compound, symmetry, system, theory, remark, result
Sr2NI(0001) [R-3m] with a Ru2Si(001) [Pnma] overlayer, -, -, ML-r2SCAN+rVV10 with HSE06 band edges, this method failed a lab check, n-type Schottky barrier height 0.96 eV
BaNp2Se3(AsSe4)2, "R-3c, No. 167", "(10-14) slab, from the bulk band edges", ML-r²SCAN, -, IP 5.45 eV
"P-3m1 HfS2(0001) on I4mm BaSrTi2O6(100) [perovskite (110)], fit 2", -, -, ML-r2SCAN+rVV10 with HSE06 band edges, -, Ev(HfS2) - Ev(BaSrTi2O6) 0.47 eV
ZrNiAg, "P3m1, No. 156", -, ML-r²SCAN, -, K0 134 GPa
ErCrO4(OH), "I222, No. 23", -, ML-r²SCAN, -, r2SCAN electronic dielectric constant 3.93
Be16Cu4Te5O15, "P-1, No. 2", -, ML-r2SCAN+U, -, average linear thermal expansion coefficient at room temperature 6.8 ppm/K
InGaSb2(001) [P-4m2] [zincblende (100)] with a TaB2(0001) [P6/mmm] overlayer, -, -, ML-r2SCAN+rVV10 with HSE06 band edges, this method failed a lab check, n-type Schottky barrier height 0.05 eV
amorphous SiO2/HfO2 stack with a layer of thallium oxide at a cation areal density of 10.9×10¹⁴ cm⁻², -, -, ML-r²SCAN, a learned potential made the glass; this method failed a lab check; the HfO2 is largely crystalline, Vth change -1.157 V
BaTe3(100) [P-421m] with a LaPt2(111) [Fd-3m] overlayer, -, -, ML-r2SCAN+rVV10 with HSE06 band edges, this method failed a lab check, n-type Schottky barrier height 0.75 eV
Na4SrU3O12, P21, -, ML-r²SCAN, -, effective mass of holes 3.8 m₀
P6/mmm SrPd5(10-10) on Fd-3m C(100), -, -, ML-r2SCAN+rVV10 with HSE06 band edges, this method failed a lab check, n-type Schottky barrier height 4.21 eV
BeBiVO5, C2/m, "(20-1) surface, from the bulk band edges", ML-r²SCAN, -, IP 6.53 eV
Na6TiIn6Si2S18, "P21/m, No. 11", -, ML-r²SCAN, -, r2SCAN electronic dielectric constant 5.52
CuVO3, "R-3, No. 148", "(0001) slab, from the bulk band edges", ML-r²SCAN, -, IP 4.76 eV
Li6AmCl4F4, "Fm-3m, No. 225", -, ML-GW (G0W0 from r2SCAN), -, estimated band gap 3.40 eV
LaCo5Ga2, "I4/mmm, No. 139", -, ML-r²SCAN, -, heat of formation -0.10 eV per atom
Cu3V2O8, P-1, -, ML-r²SCAN, -, average linear thermal expansion coefficient at room temperature 8.1 ppm/K
ZnSn15B8P8, "C2, No. 5", (001) slab, ML-r²SCAN, -, surface energy σ 0.86 J m-2
RbCuBr2F, "P21/m, No. 11", -, ML-r2SCAN+rVV10, -, heat of formation -1.46 eV per atom
Ba2Sr3In4, "P-3m1, No. 164", -, ML-r²SCAN, -, heat of formation -0.46 eV per atom
Ga5Co3AsPd5, P-4m2, (113) surface, ML-r²SCAN, -, work function 4.70 eV
Cu2MgSiSe4(010) [Pmn21] with a TiW(110) [Fd-3m] [bcc (110)] overlayer, -, -, ML-r2SCAN+rVV10 with HSE06 band edges, this method failed a lab check, n-type Schottky barrier height 1.07 eV
In9SnTe6, "I4/m, No. 87", -, ML-r²SCAN, -, ωp 2.90 eV
K2NaTl3Bi6, "P-3m1, No. 164", -, ML-r²SCAN, -, heat of formation -0.21 eV per atom
Li2Y7Al7O29, "I41/a, No. 88", -, ML-r2SCAN+U, without LO-TO splitting, ω_max(Γ) 1011 cm⁻¹
CuSbS2(001) [Pnma] with a MgF2(110) [P42/mnm] overlayer, -, -, ML-r2SCAN+rVV10 with HSE06 band edges, -, Ev(MgF2) - Ev(CuSbS2) -5.61 eV
In(101) coating on LaScO3(010), -, -, ML-r2SCAN+rVV10, this method failed a lab check, work of separation 1.19 J m-2
MnNi2Sb6O12, "Pbcn, No. 60", -, "ML-r2SCAN, with HSE06's ε∞", -, total (electronic + ionic) dielectric constant 15.6
GaAs/Ga0.4375Al0.5625As0.4375P0.5625 on GaAs(001), -, -, ML-HSE06 + SOC, this method failed a lab check, Ev(GaAs) - Ev(Ga0.4375Al0.5625As0.4375P0.5625) 0.51 eV
La3IrPt, "R3, No. 146", -, ML-r²SCAN, -, estimated band gap 0.00 eV
Ga2SiN3, Pmc21, -, ML-r²SCAN, -, estimated band gap 2.40 eV
amorphous Ga0.7In0.3O1.09P0.27 on GaN, -, -, ML-r2SCAN with hybrid band edges, a learned potential made the glass; this method failed a lab check, CBO (Ga0.7In0.3O1.09P0.27 minus GaN) -0.19 eV